Values estimated by a neural network for materials that may not exist.

YHfCo₂Al (No. 44) by ML-DFT-r2SCAN => predicted band gap 0.00 eV
Re₃TlAs₅Te (No. 42) by ML-r2SCAN+rVV10 => predicted band gap 0.00 eV